Machine-learning estimates, not calculations

* monoclinic gallium(III) oxide, Cu-C pair (CuGa–CO): ML-predicted DFT-HSE06 (remark: shallow levels aren't counted) trap level E$_t$ − E$_v$ (+4/+3) 1.83 eV
* 2H-aluminum nitride, Si-Fe pair (SiAl–FeAl): ML-estimated DFT-HSE06 (remark: shallow levels aren't counted) trap level E$_t$ − E$_v$ (+1/0) 2.74 eV
* cubic Sc2O3 (Ia-3), Cd on Sc's site next to interstitial Mn: estimated DFT-HSE06 (remark: shallow levels aren't counted) trap level E$_t$ − E$_v$ (+2/+1) 2.16 eV
* wurtzite gallium(III) nitride, N-Re pair ($\mathrm{N_{i}}$–$\mathrm{Re_{Ga}}$): ML-DFT-HSE06 (remark: shallow levels aren't counted) trap level E$_t$ − E$_v$ (+2/+1) 1.05 eV
* HfSiO4 (I41/amd), C on Si's site next to In on Si's site: ML-predicted DFT-HSE06 (remark: shallow levels aren't counted) trap level E$_t$ − E$_v$ (+2/+1) 0.27 eV
* zinc blende gallium(III) arsenide, H-Na pair ($\mathrm{H_{i}}$–$\mathrm{Na_{Ga}}$): ML-predicted DFT-HSE06 (remark: shallow levels aren't counted) trap level E$_t$ − E$_v$ (0/−1) 0.07 eV
* rhombohedral LAO, Ga-Cl pair (GaLa–ClO): ML-predicted DFT-HSE06 (remark: shallow levels aren't counted) trap level E$_t$ − E$_v$ (+2/+1) 0.13 eV
* 4H-silicon carbide, Mn-F pair ($\mathrm{Mn_{i}}$–$\mathrm{F_{C}}$): ML-DFT-HSE06 (remark: shallow levels aren't counted) trap level E$_t$ − E$_v$ (+3/+2) 0.31 eV
* wurtzite zinc(II) oxide, Mn-Hf pair ($\mathrm{Mn_{i}}$–$\mathrm{Hf_{Zn}}$): surrogate DFT-HSE06 (remark: shallow levels aren't counted) trap level E$_t$ − E$_v$ (+3/+2) 1.02 eV
* monoclinic zirconium dioxide (P2$_1$/c, no. 14), Cu-C pair ($\mathrm{Cu_{i}}$–$\mathrm{C_{O}}$): ML-estimated DFT-HSE06 (remark: shallow levels aren't counted) trap level E$_t$ − E$_v$ (+5/+2) 2.63 eV
* germanium-I, Cl-S pair ($\mathrm{Cl_{i}}$–$\mathrm{S_{Ge}}$): estimated DFT-HSE06 (remark: shallow levels aren't counted) trap level E$_t$ − E$_v$ (+1/0) 0.66 eV
* c-indium(III) oxide, H-Be pair ($\mathrm{H_{i}}$–$\mathrm{Be_{In}}$): surrogate DFT-HSE06 (remark: shallow levels aren't counted) trap level E$_t$ − E$_v$ (+1/0) 0.69 eV
* silicon-I, W-Pd pair (WSi–PdSi): ML-DFT-HSE06 (remark: shallow levels aren't counted) trap level E$_t$ − E$_v$ (+2/+1) 0.2 eV
* α-quartz SiO2 (P3221), B on Si's site next to a vacancy of Si: ML-estimated DFT-HSE06 (remark: shallow levels aren't counted) trap level E$_t$ − E$_v$ (−3/−4) 6.03 eV
* Cu2O (Pn-3m), Mg on Cu's site next to interstitial Cr: estimated DFT-HSE06 (remark: shallow levels aren't counted) trap level E$_t$ − E$_v$ (+1/0) 1.51 eV
* antiferrodistortive STO, Ni-vacancy pair ($\mathrm{Ni_{i}}$–$\mathrm{V_{Ti}}$): ML-DFT-HSE06 (remark: shallow levels aren't counted) trap level E$_t$ − E$_v$ (+1/−2) 1.12 eV
* cubic aluminum arsenide, Mn-In pair ($\mathrm{Mn_{i}}$–$\mathrm{In_{Al}}$): estimated DFT-HSE06 (remark: shallow levels aren't counted) trap level E$_t$ − E$_v$ (+2/+1) 0.48 eV
* sinoite (disilicon dinitride oxide), K-Al pair (KSi–AlSi): surrogate DFT-HSE06 (remark: shallow levels aren't counted) trap level E$_t$ − E$_v$ (+2/+1) 0.07 eV
* bixbyite yttria, Zn-Cl pair (ZnY–ClO): ML-predicted DFT-HSE06 (remark: shallow levels aren't counted) trap level E$_t$ − E$_v$ (+4/+2) 0.33 eV
* zinc-blende GaP (F-43m), Ti on Ga's site next to a vacancy of P: ML-predicted DFT-HSE06 (remark: shallow levels aren't counted) trap level E$_t$ − E$_v$ (+1/0) 0.74 eV
* ordered Hf$_{0.5}$Zr$_{0.5}$O$_2$ (Pc, no. 7), Ta-C pair (TaZr–CO), an ordered alloy: estimated DFT-HSE06 (remark: shallow levels aren't counted) trap level E$_t$ − E$_v$ (+5/+3) 2.58 eV
* zinc-blende ZnSe (F-43m), interstitial K next to interstitial Ni: ML-predicted DFT-HSE06 (remark: shallow levels aren't counted) trap level E$_t$ − E$_v$ (+2/+1) 0.62 eV
* monoclinic hafnia (P2$_1$/c, no. 14), Li-Cu pair (LiHf–CuHf): ML-predicted DFT-HSE06 (remark: shallow levels aren't counted) trap level E$_t$ − E$_v$ (+1/0) 0.55 eV
* 2H-MoS2 (P63/mmc), Cl on S's site next to Mg on Mo's site: ML-DFT-HSE06 (remark: shallow levels aren't counted) trap level E$_t$ − E$_v$ (0/−1) 0.2 eV
* ZrSiO$_4$ (zirconium orthosilicate) (I4$_1$/amd, no. 141), vacancy-Sb pair (VSi–SbZr): ML-estimated DFT-HSE06 (remark: shallow levels aren't counted) trap level E$_t$ − E$_v$ (−3/−5) 5.45 eV
* h-boron nitride (P6$_3$/mmc, no. 194), Sc-Li pair (ScB–LiB): surrogate DFT-HSE06 (remark: shallow levels aren't counted) trap level E$_t$ − E$_v$ (+1/0) 0.78 eV
* α-aluminum oxide, Si-Re pair (SiAl–ReAl): estimated DFT-HSE06 (remark: shallow levels aren't counted) trap level E$_t$ − E$_v$ (+4/+3) 0.78 eV
* MgO (magnesia) (Fm-3m, no. 225), Cl-Al pair ($\mathrm{Cl_{i}}$–$\mathrm{Al_{Mg}}$): estimated DFT-HSE06 (remark: shallow levels aren't counted) trap level E$_t$ − E$_v$ (+1/0) 3.81 eV
* alpha-quartz germania, Li-Co pair ($\mathrm{Li_{i}}$–$\mathrm{Co_{i}}$): estimated DFT-HSE06 (remark: shallow levels aren't counted) trap level E$_t$ − E$_v$ (+2/0) 3.88 eV
* rutile stannic oxide, Zr-N pair (ZrSn–NO): surrogate DFT-HSE06 (remark: shallow levels aren't counted) trap level E$_t$ − E$_v$ (+4/+3) 0.81 eV
* InGaZnO$_4$ (IGZO) (P2/m, no. 10), N-Nb pair ($\mathrm{N_{i}}$–$\mathrm{Nb_{In}}$), an ordered alloy: ML-DFT-HSE06 (remark: shallow levels aren't counted) trap level E$_t$ − E$_v$ (+2/+1) 1.11 eV
* beta-silicon nitride, C-B pair (CSi–BSi): ML-estimated DFT-HSE06 (remark: shallow levels aren't counted) trap level E$_t$ − E$_v$ (−2/−3) 4.65 eV